Approximate values from a learned model for materials that may not exist (not first-principles results)

[ML-DFT (r2SCAN)] tetragonal MgF2 (magnesium fluoride) (space group P42/mnm, #136), 300 K: lattice thermal diffusivity = 8 mm²/s
[ML-DFT (r2SCAN)] tetragonal FeIr2Zn intermetallic (space group P-4m2, #115): ρλ along the worst axis = 16 ×10⁻¹⁶ Ω m²
[ML-r2SCAN+U] Ti4Nb2CuP3Ru2O22 (space group P1): hole DOS mass m_dh = 13 m0
[ML-DFT (r2SCAN)] rhombohedral lithium potassium indium fluoride (LiK2In3F12) (space group R-3m, #166): estimated E_g^dir = 5.3 eV
[ML-DFT (r2SCAN)] orthorhombic HfY2Nb2 intermetallic (space group Pnn2, #34): DFT+SOC formation energy = 0.1 eV/atom
[ML-DFT (r2SCAN)] orthorhombic dysprosium cobalt germanide (Dy2Co3Ge5) (space group Ibam, #72): largest intraband plasma frequency = 2.9 eV
[ML-DFT (r2SCAN)] orthorhombic magnesium nickel silicide (MgNiSi) (space group Pnma, #62): reflectance at the local minimum of the reflection spectrum = 39 %
[ML-r2SCAN+rVV10] a-Se79Sb13In8 (remark: a learned potential made the glass): mean bond length ⟨d⟩ = 2.56 Å
[ML-DFT (PBEsol)] hexagonal Ca3Mg3Ni2Al intermetallic (space group P-62m, #189): Young's modulus E = 52 GPa
[ML-r2SCAN+U+rVV10] monoclinic manganese iridium bromide (Mn2IrBr8) (space group P21/m, #11): m_h* along c = 4 m0
[ML-DFT (r2SCAN)] orthorhombic CuSi3N2O12 (space group Cmm2, #35): T_Debye = 410 K
[ML-DFT (r2SCAN)] tetragonal Ti4Fe3Hg2 intermetallic (space group I4/mmm, #139): unscreened intraband plasma energy = 3.5 eV